Estimated by a model fitted to DFT

Crystal, Method, Remark, Result
film of WB(001) on cubic C(111), ML-estimated r2SCAN+rVV10, this method failed a lab check: work of separation, ideal work of separation (W_sep) 5.28 J m-2
film of Ba2Nb5O9(001) on ZrSi(010), ML-estimated r2SCAN+rVV10, -, ideal work of separation (W_sep) 1.21 J m-2
film of NbP(103) on Pt(100), ML-estimated r2SCAN+rVV10, -, ideal work of separation (W_sep) 4.15 J m-2
film of hexagonal BN(0001) on BaBr2(001), ML-estimated r2SCAN+rVV10, -, ideal work of separation (W_sep) 0.32 J m-2
film of Mo(110) on KMgF3(100), ML-estimated r2SCAN+rVV10, this method failed a lab check: work of separation, ideal work of separation (W_sep) 0.56 J m-2
Al(111) on a TaN-terminated Ta2N(−12−11) substrate, ML-estimated r2SCAN+rVV10, "this method has passed no lab check, and failed one on pairs that react", separation work 3.03 J m-2
CuAu(101) on a V-terminated SrVO3(001) substrate, ML-estimated r2SCAN+rVV10, "this method has passed no lab check, and failed one on pairs that react", separation work 1.16 J m-2
film of HfIr3(100) on Nb2GaC(0001), ML-estimated r2SCAN+rVV10, -, ideal work of separation (W_sep) 6.77 J m-2